{"formula": "C₅O₂PdTi₆", "sg": "Fm-3m, no. 225", "xc": "ML-r2SCAN, quasi-harmonic to first order", "mean linear thermal expansion at 300 K by r2SCAN [10⁻⁶/K]": 8}
{"formula": "V2WO7", "sg": "Imm2", "xc": "ML-r2SCAN+U", "mean linear thermal expansion at 300 K [ppm/K]": 5}
{"formula": "Ca₂PtSi", "sg": "Cmcm, no. 63", "xc": "ML-r2SCAN, quasi-harmonic to first order", "mean linear thermal expansion at 300 K by r2SCAN [10⁻⁶/K]": 14}
{"formula": "O₇Sb₂Sr₂ weberite", "xc": "ML-r2SCAN, quasi-harmonic to first order", "mean linear thermal expansion at 300 K by r2SCAN [10⁻⁶/K]": 7}
{"formula": "GaInPr", "sg": "P-62m, no. 189", "xc": "ML-r2SCAN", "mean linear thermal expansion at 300 K [ppm/K]": 15}
{"formula": "SrMg3Ga", "sg": "P21/m", "xc": "ML-r2SCAN, quasi-harmonic to first order", "mean linear thermal expansion at 300 K by r2SCAN [10⁻⁶/K]": 20}
{"formula": "AsCr₃Mg₂S₈", "sg": "R-3m, no. 166", "xc": "ML-r2SCAN+rVV10, quasi-harmonic to first order", "mean linear thermal expansion at 300 K by r2SCAN [10⁻⁶/K]": 7}
{"formula": "SrI₂·2H₂O", "sg": "C2/c, no. 15", "xc": "ML-r2SCAN, quasi-harmonic to first order", "mean linear thermal expansion at 300 K by r2SCAN [10⁻⁶/K]": 24}
{"formula": "Hf2O", "sg": "P-4m2", "xc": "ML-r2SCAN, quasi-harmonic to first order", "mean linear thermal expansion at 300 K by r2SCAN [10⁻⁶/K]": 7}
{"formula": "AuLaPb₂Y₃", "sg": "Pnma, no. 62", "xc": "ML-r2SCAN, quasi-harmonic to first order", "mean linear thermal expansion at 300 K by r2SCAN [10⁻⁶/K]": 12}
{"formula": "Ti7AlVSiC5", "sg": "P4mm", "xc": "ML-r2SCAN, quasi-harmonic to first order", "mean linear thermal expansion at 300 K by r2SCAN [10⁻⁶/K]": 7}
{"formula": "AcHgNO", "sg": "P3₂21, no. 154", "xc": "ML-r2SCAN+rVV10", "mean linear thermal expansion at 300 K [ppm/K]": 9}
{"formula": "BeMg₃S₄", "sg": "R3m, no. 160", "xc": "ML-r2SCAN+rVV10, quasi-harmonic to first order", "mean linear thermal expansion at 300 K by r2SCAN [10⁻⁶/K]": 6}
{"formula": "LaNb₃", "sg": "I4₁/amd, no. 141", "xc": "ML-r2SCAN, quasi-harmonic to first order", "mean linear thermal expansion at 300 K by r2SCAN [10⁻⁶/K]": 8}
{"formula": "ZrV2Se4", "sg": "C2/m", "xc": "ML-r2SCAN, quasi-harmonic to first order", "mean linear thermal expansion at 300 K by r2SCAN [10⁻⁶/K]": 12}
{"formula": "O₄TbV", "sg": "P31c, no. 159", "xc": "ML-r2SCAN", "mean linear thermal expansion at 300 K [ppm/K]": 5}
{"formula": "PtSiZr", "sg": "F-43m, no. 216", "xc": "ML-r2SCAN", "mean linear thermal expansion at 300 K [ppm/K]": 7}
{"formula": "Ag₂PbSn₆Te₃W₃", "sg": "I4/mmm, no. 139", "xc": "ML-r2SCAN", "mean linear thermal expansion at 300 K [ppm/K]": 12}
{"formula": "Al₃Ga₂In₃Sb₈", "sg": "I4, no. 79", "xc": "ML-r2SCAN", "mean linear thermal expansion at 300 K [ppm/K]": 6}
{"formula": "CaY2P", "sg": "R-3m", "xc": "ML-r2SCAN, quasi-harmonic to first order", "mean linear thermal expansion at 300 K by r2SCAN [10⁻⁶/K]": 12}
{"formula": "BaMgO₅Tb₂", "sg": "Pnma, no. 62", "xc": "ML-r2SCAN, quasi-harmonic to first order", "mean linear thermal expansion at 300 K by r2SCAN [10⁻⁶/K]": 10}
{"formula": "Mn3InO", "sg": "Pm-3m", "xc": "ML-r2SCAN", "mean linear thermal expansion at 300 K [ppm/K]": 16}
{"formula": "Al₆PtRu₅", "sg": "Immm, no. 71", "xc": "ML-r2SCAN, quasi-harmonic to first order", "mean linear thermal expansion at 300 K by r2SCAN [10⁻⁶/K]": 8}
{"formula": "Y4V3Ga2SbC3", "sg": "Pmm2", "xc": "ML-r2SCAN, quasi-harmonic to first order", "mean linear thermal expansion at 300 K by r2SCAN [10⁻⁶/K]": 8}
{"formula": "Zr2C", "sg": "P-3m1", "xc": "ML-r2SCAN", "mean linear thermal expansion at 300 K [ppm/K]": 6}
{"formula": "CuFeO2", "sg": "P63/mmc", "xc": "ML-r2SCAN+U", "mean linear thermal expansion at 300 K [ppm/K]": 6}
{"formula": "RbNa2NbO4", "sg": "P21/m", "xc": "ML-r2SCAN, quasi-harmonic to first order", "mean linear thermal expansion at 300 K by r2SCAN [10⁻⁶/K]": 21}
{"formula": "GeNb₂O₆", "sg": "Cc, no. 9", "xc": "ML-r2SCAN", "mean linear thermal expansion at 300 K [ppm/K]": 4}
{"formula": "In₆P₁₇Sc₆", "sg": "I-43m, no. 217", "xc": "ML-r2SCAN, quasi-harmonic to first order", "mean linear thermal expansion at 300 K by r2SCAN [10⁻⁶/K]": 10}
{"formula": "B₁₆BeMn₃", "sg": "Cm, no. 8", "xc": "ML-r2SCAN, quasi-harmonic to first order", "mean linear thermal expansion at 300 K by r2SCAN [10⁻⁶/K]": 5}
{"formula": "MgMoO₄", "sg": "P-1, no. 2", "xc": "ML-r2SCAN, quasi-harmonic to first order", "mean linear thermal expansion at 300 K by r2SCAN [10⁻⁶/K]": 10}
{"formula": "Hf₂LaNaO₆", "sg": "Pmn2₁, no. 31", "xc": "ML-r2SCAN", "mean linear thermal expansion at 300 K [ppm/K]": 8}